Approximate values from a learned model for real and hypothetical materials (not simulated directly).

[ML-r²SCAN+U and HSE06] Co1 Cs2 F6 Mo1 (Fm3̄m, cubic): optical refractive index = 1.617
[ML-r2SCAN] Cr1 O4 Se9 Si4 Sr2 (C2/m, monoclinic), neutral selenium vacancy defect, Se-rich regime: change in net magnetic moment = 0.02 Bohr magnetons
[ML-r²SCAN+rVV10] O13 Te5 Yb2 (P1̄, triclinic): elastic constant C13 = 33 GPa
[ML-r2SCAN] Ni15Zn4Sn (P4/mmm): spontaneous magnetization = 0.318 T
[ML-r²SCAN+rVV10] Mg4 Mn1 O1 Te4 (I4̄, tetragonal): vib. free energy (50 K) = 33.3 meV per atom
[ML-r²SCAN+rVV10 with HSE06 band edges] P3₁21 Se (101̄0) with a R3̄m RbHoO₂ (0001) overlayer (remark: 4f levels left out): barrier height for electrons going from Se to RbHoO₂ = 3.96 eV
[ML-r2SCAN] TmMoAs (P4mm) (remark: 4f moments left out): largest site-resolved magnetic moment = 0.144 Bohr magnetons
[ML-r²SCAN+rVV10 and r²SCAN] MgCo2S4 (Fd-3m): electron polaron stabilization energy = 9 meV
[ML-r²SCAN+U shifted to the HSE06 gap] Cl1 F6 Np1 (Fm3̄m, cubic): direct absorption coefficient at 589 nm = 0.0 per μm
[ML-r²SCAN+rVV10] Ba3 N1 Sn1 (Pm3̄m, cubic): net spin moment = 0.107 μ_B/atom
[ML-r²SCAN+rVV10] As4 Dy2 Pt1 (P4̄m2, tetragonal): Young modulus = 104 GPa
[ML-r2SCAN] Rh2AgB (Pmma): reflectance at 450 nm = 50.3 %
[ML-r²SCAN+rVV10] Au3 Hf1 Ir2 Sn6 Y12 (C2, monoclinic): ħω_p,min = 1.35 eV
[ML-r²SCAN+rVV10] Br3 Se2 U3 (Immm, orthorhombic) (remark: probably metallic, and in good metals electrons carry most of the heat): amorphous limit of the lattice thermal conductivity = 0.337 W m⁻¹ K⁻¹
[ML-r2SCAN] Co4 Sn1 V1 (F4̄3m, cubic): cohesive energy with SOC = 4.33 eV/atom
[ML-r2SCAN] Ga2 Li2 S3 Te1 (C2, monoclinic): total intensity of the IR-active modes = 2855 km/mol